junction between Al₀.₀₆₂₅Ga₀.₉₃₇₅As₀.₁₈₇₅Sb₀.₈₁₂₅ and AlAs₀.₅P₀.₅ on InAs(110) by ML-HSE06+SOC (remark: this method failed a lab check) -> valence-band edge of Al₀.₀₆₂₅Ga₀.₉₃₇₅As₀.₁₈₇₅Sb₀.₈₁₂₅ above that of AlAs₀.₅P₀.₅ 0.9 eV
AsGe₄Mn₂₃O₃₂ in C2/m, #12 by ML-hybrid DFT (HSE06) -> formation energy -1.8 eV per atom
GaAs0.9375P0.0625/Al0.1875Ga0.8125As on In0.375Ga0.625As(001) by ML-HSE06+SOC (remark: this method failed a lab check) -> valence-band edge of GaAs₀.₉₃₇₅P₀.₀₆₂₅ above that of Al₀.₁₈₇₅Ga₀.₈₁₂₅As 0.1 eV
Y16CuSi14Ru in Cm, Y and Cu on each other's sites, charge: 0 by ML-DFT (r2SCAN) -> close anti-site pair energy 2.5 eV
BCa₃N₃ in P4/mmm, #123 by ML-DFT (r2SCAN) -> valence-band hole effective mass 0.8 m_e
Li in contact with ZnO(10-10) by ML-DFT (r2SCAN) -> energy per unit interface area -6.1 J m-2
tetragonal KrF₂(101) grown on tetragonal BaSrTi₂O₆(110) [perovskite (100)] by ML-r2SCAN+rVV10 with HSE06 band edges -> valence-band edge of KrF₂ above that of BaSrTi₂O₆ -1.9 eV
amorphous Si₀.₆₅Hf₀.₂₂Li₀.₁₁Al₀.₀₂Ox by ML-r2SCAN+rVV10 (remark: a learned potential made the glass) -> density (d) 3.7 g/cm3
CoFe₃Li₄O₈ in Pmma, #51, (102) surface plane, from the bulk band edges by ML-DFT (r2SCAN) -> E_vac − E_VBM 4.9 eV
Cs2Rb3FrH6 in C2/m by ML-r2SCAN+rVV10 -> formation energy -0.2 eV per atom
W(110) [Im-3m] deposited on orthorhombic KO(111) by ML-r2SCAN+rVV10 with HSE06 band edges (remark: this method failed a lab check) -> n-type SBH 3.3 eV
CaRu2Ge2 in P4/nmm by ML-DFT (r2SCAN) -> formation energy -0.4 eV per atom